# Output of a DFT surrogate for materials that may not exist (not simulated directly)

Li2MgHfNb2W3O18 (space group P1), V_W defect
functional: ML-r²SCAN with HSE06 band edges
remark: further charges may be stable
(0/1-) acceptor level above the valence band: 1.99 eV